Learned estimates of DFT results (not simulated directly).

crystal  functional  remark  electron barrier from the first layer into the second [eV]
KTa0.5Nb0.5O3/CaZr0.75Ti0.25O3 on SrTiO3(001)  an ML model of a dielectric-dependent hybrid + SOC  this method failed a lab check  1.52
Ca₀.₅Ba₀.₅ZrO₃/BaZrO₃ heterostructure, coherently strained to (001)-oriented Ba₀.₅Sr₀.₅Zr₀.₇₅Sn₀.₂₅O₃  an ML model of a dielectric-dependent hybrid + SOC  this method failed a lab check  -0.20
Bi₀.₅La₀.₅InO₃/SrSnO₃ heterostructure, coherently strained to (001)-oriented LaInO₃  an ML model of a dielectric-dependent hybrid + SOC  this method failed a lab check  -1.22
KNbO3/YInO3 on La0.5Y0.5Sc0.5Lu0.5O3(001)  an ML model of a dielectric-dependent hybrid + SOC  this method failed a lab check  1.85
LaGaO₃/SrSnO₃ heterostructure, coherently strained to (001)-oriented AgSbO₃  an ML model of a dielectric-dependent hybrid + SOC  this method failed a lab check  -1.68
β-Ga₂O₃/β-In₀.₅Al₁.₅O₃ heterostructure, coherently strained to (2̄01)-oriented β-AlGaO₃  an ML model of a dielectric-dependent hybrid + SOC  this method failed a lab check  0.93
SrHfO3/Sr0.5Pb0.5TiO3 on La0.5Bi0.5Al0.5Sc0.5O3(001)  an ML model of a dielectric-dependent hybrid + SOC  this method failed a lab check  -2.23
CaZrO₃/NaSbO₃ heterostructure, coherently strained to (001)-oriented PbSnO₃  an ML model of a dielectric-dependent hybrid + SOC  this method failed a lab check  -3.58
β-Al0.5In0.25Ga1.25O3/β-Al0.5Ga1.5O3 on β-Al0.5Ga1.5O3(010)  an ML model of a dielectric-dependent hybrid + SOC  this method failed a lab check  0.29
β-Al₁.₅In₀.₂₅Ga₀.₂₅O₃/β-Ga₁.₂₅Al₀.₇₅O₃ heterostructure, coherently strained to (010)-oriented β-Al₀.₅Ga₁.₅O₃  an ML model of a dielectric-dependent hybrid + SOC  this method failed a lab check  -0.17
KNbO₃/LaSc₀.₅Al₀.₅O₃ heterostructure, coherently strained to (001)-oriented KNbO₃  an ML model of a dielectric-dependent hybrid + SOC  this method failed a lab check  3.32
LaAlO₃/NaSbO₃ heterostructure, coherently strained to (001)-oriented BaSn₀.₂₅Ti₀.₇₅O₃  an ML model of a dielectric-dependent hybrid + SOC  this method failed a lab check  -3.04
Ba₀.₅Pb₀.₅Hf₀.₂₅Ti₀.₇₅O₃/PbTi₀.₇₅Sn₀.₂₅O₃ heterostructure, coherently strained to (001)-oriented BiScO₃  an ML model of a dielectric-dependent hybrid + SOC  this method failed a lab check  0.04
Pb₀.₅Sr₀.₅SnO₃/LaY₀.₅Al₀.₅O₃ heterostructure, coherently strained to (001)-oriented Ba₀.₅Sr₀.₅TiO₃  an ML model of a dielectric-dependent hybrid + SOC  this method failed a lab check  2.82
β-In0.25Ga1.75O3/β-Al0.75In0.5Ga0.75O3 on β-Al0.5In0.5GaO3(001)  an ML model of a dielectric-dependent hybrid + SOC  this method failed a lab check  0.26
Ca₀.₅Ba₀.₅TiO₃/NaSbO₃ heterostructure, coherently strained to (001)-oriented AgTaO₃  an ML model of a dielectric-dependent hybrid + SOC  this method failed a lab check  -1.19
SrZr0.75Hf0.25O3/KTaO3 on SrTiO3(001)  an ML model of a dielectric-dependent hybrid + SOC  this method failed a lab check  -2.03
SrTi₀.₂₅Hf₀.₇₅O₃/Pb₀.₅Ba₀.₅ZrO₃ heterostructure, coherently strained to (001)-oriented BaZr₀.₇₅Sn₀.₂₅O₃  an ML model of a dielectric-dependent hybrid + SOC  this method failed a lab check  0.44
KTaO₃/NaSbO₃ heterostructure, coherently strained to (001)-oriented SrTiO₃  an ML model of a dielectric-dependent hybrid + SOC  this method failed a lab check  -1.04
β-In₀.₅Al₁.₅O₃/β-Al₁.₂₅In₀.₅Ga₀.₂₅O₃ heterostructure, coherently strained to (010)-oriented β-Al₀.₅Ga₁.₅O₃  an ML model of a dielectric-dependent hybrid + SOC  this method failed a lab check  -0.44
CaSnO3/La0.5Y0.5Ga0.5Sc0.5O3 on SrZr0.5Ti0.5O3(001)  an ML model of a dielectric-dependent hybrid + SOC  this method failed a lab check  2.59
LaSc0.75In0.25O3/BaSn0.25Ti0.75O3 on LaSc0.75In0.25O3(001)  an ML model of a dielectric-dependent hybrid + SOC  this method failed a lab check  -2.93
SrTiO3/BaSnO3 on Ba0.5Pb0.5SnO3(001)  an ML model of a dielectric-dependent hybrid + SOC  this method failed a lab check  -0.84
BiGaO3/KTaO3 on PbTiO3(001)  an ML model of a dielectric-dependent hybrid + SOC  this method failed a lab check  -0.27
PbTiO₃/LaGaO₃ heterostructure, coherently strained to (001)-oriented LSAT  an ML model of a dielectric-dependent hybrid + SOC  this method failed a lab check  2.15
SrHfO₃/Ba₀.₅Pb₀.₅Sn₀.₂₅Ti₀.₇₅O₃ heterostructure, coherently strained to (001)-oriented K₀.₅Ag₀.₅NbO₃  an ML model of a dielectric-dependent hybrid + SOC  this method failed a lab check  -2.43
KSb₀.₂₅Ta₀.₇₅O₃/CaZrO₃ heterostructure, coherently strained to (001)-oriented KNbO₃  an ML model of a dielectric-dependent hybrid + SOC  this method failed a lab check  2.09
β-Ga₁.₂₅Al₀.₇₅O₃/β-Ga₀.₇₅Al₁.₂₅O₃ heterostructure, coherently strained to (010)-oriented β-Al₀.₇₅Ga₁.₂₅O₃  an ML model of a dielectric-dependent hybrid + SOC  this method failed a lab check  0.54
LaInO₃/LaY₀.₇₅Sc₀.₂₅O₃ heterostructure, coherently strained to (001)-oriented PrScO₃  an ML model of a dielectric-dependent hybrid + SOC  this method failed a lab check  1.65
BaTiO3/Ba0.5Sr0.5Hf0.25Ti0.75O3 on BaTiO3(001)  an ML model of a dielectric-dependent hybrid + SOC  this method failed a lab check  0.07
β-AlGaO₃/β-AlGa₀.₅In₀.₅O₃ heterostructure, coherently strained to (2̄01)-oriented β-AlGaO₃  an ML model of a dielectric-dependent hybrid + SOC  this method failed a lab check  -0.71
PbTiO₃/LaAlO₃ heterostructure, coherently strained to (001)-oriented KTa₀.₅Sb₀.₅O₃  an ML model of a dielectric-dependent hybrid + SOC  this method failed a lab check  1.85